A fitted model's guesses for real and hypothetical materials (not first-principles results)

Q: What does ML-DFT (r2SCAN) give for tetragonal ordered VGe₀.₅Si₀.₅As in P4/nmm?
A: The cohesive energy (E_coh) is 4.31 eV atom⁻¹.

Task: estimate the ML-DFT (r2SCAN) result for Sc2GeSe4 in R-3m.
Answer: phonon free energy Fph(50 K) 26.1 meV atom⁻¹